# Neural-network predictions for real and hypothetical materials (not first-principles results)

| compound | space group | case | method | remark | result |
|---|---|---|---|---|---|
| BiNbTe2 | No. 1 | - | ML-HSE06 | - | predicted band-gap energy 0.0 eV |
| BeCu/InGaP$_{2}$(001) interface | - | - | ML-r2SCAN with HSE06 band edges | this method failed a lab check | Schottky barrier height for electrons 0.8 eV |
| SiCuO$_{3}$ | R3m, #160 | - | ML-r2SCAN+U | - | shear modulus of elasticity 35 GPa |
| Gd$_{2}$NCl$_{3}$(001) slab | P$\bar{1}$, #2 | - | ML-r2SCAN | - | surface energy 0.2 J/m² |
| Rb$_{2}$Ca$_{2}$NpO$_{6}$(001) slab | C2/m, #12 | from the bulk band edges | ML-r2SCAN | - | ionisation energy 2.2 eV |
| VCrIr$_{3}$(1$\bar{1}$0) slab | P$\bar{1}$, #2 | - | ML-r2SCAN | - | work function Φ 4.8 eV |
| BaMnF$_{4}$ (barium manganese tetrafluoride) | I4/mcm, #140 | - | ML-r2SCAN+U | - | effective mass of electrons 0.6 m_e |
| Zr$_{3}$Pd$_{2}$N | Cmmm, #65 | neutral Zr-site vacancy, Zr-rich | ML-r2SCAN | - | formation energy 2.6 eV |
| MgSc$_{2}$PdO$_{6}$ | R3, #146 | O-site vacancy, at the allowed chemical potentials that minimize its formation energy | ML-r2SCAN with HSE06 band edges | further charges may be stable | formation energy ΔE$_{f}$ with the Fermi level at the center of the bandgap 2.4 eV |
| KNbO3/SrZr0.75Hf0.25O3 on NdGaO3(001) | - | - | an ML model of a dielectric-dependent hybrid + spin-orbit coupling | this method failed a lab check | hole barrier from KNbO$_{3}$ into SrZr$_{0.75}$Hf$_{0.25}$O$_{3}$ 0.3 eV |
| junction between In$_{0.1875}$Al$_{0.8125}$As and In$_{0.625}$Ga$_{0.375}$As$_{0.75}$Sb$_{0.25}$ (substrate: GaSb(001)) | - | - | ML-HSE06 + spin-orbit coupling | this method failed a lab check | electron barrier from In$_{0.1875}$Al$_{0.8125}$As into In$_{0.625}$Ga$_{0.375}$As$_{0.75}$Sb$_{0.25}$ -0.8 eV |
| melt-quenched amorphous silver-germanium-antimony (32 at.% Ag, 34 at.% Ge and 34 at.% Sb) | - | - | ML-r2SCAN with HSE06's shift | a learned potential made the glass; this method failed a lab check | predicted optical band gap (Tauc) 0.3 eV |